Estimated by a model fitted to DFT

surrogate r²SCAN run on SiC (F-43m), W migration by the interstitial mechanism, 3C, charge +4 finished: migration barrier = 2.47 eV